According to ML-r²SCAN, the (010) surface of InGa2N3 in Cmc21 has an IP of 5.63 eV.

According to ML-r²SCAN, AlCs3O3 in No. 12 has a static relative permittivity of 10.7.

At the ML-HSE06 + SOC level, the Ga0.5625In0.4375As/Ga0.4375Al0.5625As interface on AlAs0.375P0.625(001) (remark: this method failed a lab check) shows a band offset CBM(Al0.5625Ga0.4375As) − CBM(In0.4375Ga0.5625As) of 0.45 eV.

At the ML-r2SCAN+rVV10 with HSE06 band edges level, Pnma ZrGe(001) on R-3m MgCN2(01-12) (remark: this method failed a lab check) shows an n-type Schottky barrier of 2.00 eV.

At the ML-r²SCAN level, Zn2Ni3Si in No. 65 shows an estimated band-gap energy of 0.00 eV.

According to ML-r2SCAN+rVV10, PaScPb2S6 in No. 146 has a shear modulus of elasticity of 20.3 GPa.

At the ML-r²SCAN level, the (110) surface of ScCu4Al in Cmmm shows a surface energy γ of 1.69 J m⁻².

According to ML-r2SCAN with HSE06 band edges, the point defect Na_K in K3NaSiO4 in No. 88 (remark: further charges may be stable) has a (+1/0) CTL above the VBM of 0.92 eV.

According to ML-r2SCAN+rVV10, CdRb8I6Cl4 in No. 5 has an estimated band-gap energy of 3.74 eV.

According to ML-r²SCAN, MgMnInB in R-3m has an estimated band-gap energy of 0.00 eV.

At the ML-r²SCAN level, Ge3C2S in No. 194 shows a bulk modulus of 55 GPa.

According to an ML model of a dielectric-dependent hybrid + SOC, LaScO3/SrSnO3 on PrScO3(001) (remark: this method failed a lab check) has a band offset VBM(LaScO3) − VBM(SrSnO3) of 0.65 eV.